amorphous Si$_{69}$B$_{31}$ (mass density 2.235 g cm⁻³) by ML-r²SCAN+rVV10 (remark: a learned potential made the glass) → Young's modulus 126 GPa